Predictions of a model fitted to DFT for materials that may not exist (not first-principles results):

Q: What does ML-r2SCAN meta-GGA give for PdFeP [Pnma] (remark: without LO-TO splitting)?
A: The highest optical phonon frequency at Γ is 399 cm-1.

Task: estimate the ML-r²SCAN+rVV10 with HSE06 band edges result for the graphite/single-layer SnO contact (remark: this method failed a lab check).
Answer: electron injection barrier 2.38 eV

Q: What does ML-r²SCAN with hybrid band edges give for amorphous Zr0.8Sn0.2O2 on GaN (remark: a learned potential made the glass; this method failed a lab check)?
A: The conduction band offset E_c(insulator) − E_c(semiconductor) is 0.73 eV.

Q: What does ML-r2SCAN meta-GGA give for Ag2AlS2 [C2/m, #12]?
A: The Drude plasma frequency is 2.69 eV.

Q: What does ML-r2SCAN meta-GGA give for pyrochlore Nd2Sn2O7 (remark: without LO-TO splitting)?
A: The highest optical phonon frequency at Γ is 709 cm-1.

Task: estimate the ML-HSE06 hybrid DFT result for Se on Cd's site in CdBe2Se3 [Cc] (remark: further charges may be stable).
Answer: acceptor ionization energy (−/0) 1.97 eV

Q: What does an ML model of a dielectric-dependent hybrid + spin-orbit coupling give for the interface of β-(Al0.75Ga0.25)2O3 with β-(In0.125Ga0.875)2O3 on β-Ga2O3(001) (remark: this method failed a lab check)?
A: The conduction band offset E_c(second layer) − E_c(first layer) is -1.43 eV.

Q: What does ML-r²SCAN+U give for the (100) surface plane of CaMo2O4 [Fd-3m, #227]?
A: The γ_surf is 1.42 J/m^2.